Estimates, from a fitted model

Table. ML-estimated bulk modulus [GPa].
BaTi(GeO3)3, 100
Y7ErO12, 150
VIrO4, 240
CsO3, 16
TaGe0.8449C0.1491, 200
LaGa2Rh, 90
Na3LaSn3P4, 41
CrTeBr, 20
Na(RuSn3)4, 100
CaCdSi [Pnma], 60
ErCoSn5, 78
Ta0.12W0.88B, 350
Zr2BeSe, 120
VTeAs, 79
orthorhombic LiMgF3 [Pnma], 80
Sr3B2N4, 72